Output of a DFT surrogate for possibly hypothetical materials (not first-principles results):

Task: estimate the ML-r²SCAN+rVV10 result for Bi2Te2S (Immm, No. 71).
Answer: valence-band hole effective mass 0.167 mₑ